Machine-learning estimates, not calculations

Formula & Method & Remark & Result \\
\hline
film of TaN(10$\bar{1}$1) [P$\bar{6}$2m] on Pt$_3$Si(10$\bar{1}$) & surrogate r2SCAN+rVV10 & - & work of separation (WoS) 3.05 J/m^2 \\
film of tetragonal YSi$_2$(001) on LaPb$_3$(100) & surrogate r2SCAN+rVV10 & - & work of separation (WoS) 1.6 J/m^2 \\
Zr-ended CaZrO$_3$(010) with a Pb(001) overlayer & surrogate r2SCAN+rVV10 & this method failed a lab check: a work of adhesion's change between two substrates & interfacial cleavage energy 0.54 J/m^2 \\
P4/nmm LaCuOSe(101) on Pnma SrCaSi(101) & surrogate r2SCAN+rVV10 & - & work of separation (WoS) 1.09 J/m^2 \\